Estimates, from a fitted model

For each compound: ML-estimated highest phonon frequency [wavenumbers]; ML-estimated melting point [K]
Cs2NiBr4 = 243 800
Ca3SbBr3 = 201 1400
Na2As2 = 251 860
K2O12P3PrTi = 1157 1300
Ba4Co3Mo2As2O16 = 933 1400
LiNa3(IrO3)2 = 635 1200
CrBrSe = 294 1100
KI3 = 167 510
LiLaSe2 = 259 1600
EuIn3(BiO3)4 = 646 1500
AuC2Hf = 1047 2000
Sc0.83V0.17N0.86O0.13 = 706 2400
Fe3Pb2RuO8 (#166) = 722 1400
Al0.3In0.7Te = 266 1000
Li3MnO4 = 777 1300
BaZnCu2S4 = 363 1200